crystal & symmetry & theory & bulk modulus B [GPa] \\
\hline
RhSi3 & Pm-3m & ML-r²SCAN & 155 \\
BiAuYSr & C2/m & ML-r2SCAN+rVV10 & 50.1 \\
Nb$_{9}$Ta$_{3}$La$_{8}$Si$_{16}$ & Pm & ML-r²SCAN & 126 \\
Li4CoPoN2O4 & P21 & ML-r2SCAN+U & 49.5 \\
BaMoO$_{2}$V & P4/mmm & ML-r²SCAN & 142 \\
Cu$_{4}$Si$_{2}$SnGeSb$_{8}$ & I$\bar{4}$ & ML-r²SCAN & 61 \\
Ba4Ge3O10 & C2/c & ML-r2SCAN+rVV10 & 64 \\
Sc$_{2}$NaSe$_{3}$ & P$\bar{3}$m1 & ML-r²SCAN & 56 \\